Estimated by a model fitted to DFT

{"compound": "cubic HfRu (100)/β-Mn-type Mo3Al2C (100) interface", "method": "ML-estimated r2SCAN+rVV10", "work per unit area to separate the interface into two free surfaces [J/m^2]": 4.85}
{"compound": "cubic KZnF3 (100)/cubic RbCaF3 (100) interface", "method": "ML-estimated r2SCAN+rVV10", "work per unit area to separate the interface into two free surfaces [J/m^2]": 0.85}
{"compound": "CuPd (110)/VSi2 (0001) interface", "method": "ML-estimated r2SCAN+rVV10", "remark": "this method has passed no lab check, and failed one on pairs that react", "reversible work per unit area to separate the interface into two free surfaces [J/m^2]": 3.86}
{"compound": "P4/mbm Ta3B2(111) on C2/m TaAs2(20-1)", "method": "ML-estimated r2SCAN+rVV10", "work per unit area to separate the interface into two free surfaces [J/m^2]": 3.77}
{"compound": "cubic SrHg (110)/orthorhombic Ir3Si4 (100) interface", "method": "ML-estimated r2SCAN+rVV10", "work per unit area to separate the interface into two free surfaces [J/m^2]": 1.96}
{"compound": "Pm-3m HfRu(100) on P21/c La2SiO5(100)", "method": "ML-estimated r2SCAN+rVV10", "remark": "this method failed a lab check: work of separation", "work per unit area to separate the interface into two free surfaces [J/m^2]": 1.91}
{"compound": "Pd(001) on TiAl-ended Ti3AlN(001) (antiperovskite structure)", "method": "ML-estimated r2SCAN+rVV10", "remark": "this method has passed no lab check, and failed one on pairs that react", "reversible work per unit area to separate the interface into two free surfaces [J/m^2]": 4.58}
{"compound": "cubic Pd16S7 (110)/MAX-phase Ti2GaN (0001) interface", "method": "ML-estimated r2SCAN+rVV10", "work per unit area to separate the interface into two free surfaces [J/m^2]": 4.69}
{"compound": "Ti(0001) on N-ended TaN(10−12) (tungsten carbide structure)", "method": "ML-estimated r2SCAN+rVV10", "remark": "this method has passed no lab check, and failed one on pairs that react", "reversible work per unit area to separate the interface into two free surfaces [J/m^2]": 4.83}
{"compound": "trigonal SrZn2As2 (0001)/rhombohedral Sb2Te2Se (0001) interface", "method": "ML-estimated r2SCAN+rVV10", "work per unit area to separate the interface into two free surfaces [J/m^2]": 0.49}
{"compound": "rock-salt ErAs (100)/tetragonal K2PtCl4 (111) interface", "method": "ML-estimated r2SCAN+rVV10", "remark": "this method failed a lab check: work of separation", "work per unit area to separate the interface into two free surfaces [J/m^2]": 0.58}
{"compound": "rock-salt NdSb (100)/rock-salt PaN (100) interface", "method": "ML-estimated r2SCAN+rVV10", "work per unit area to separate the interface into two free surfaces [J/m^2]": 1.26}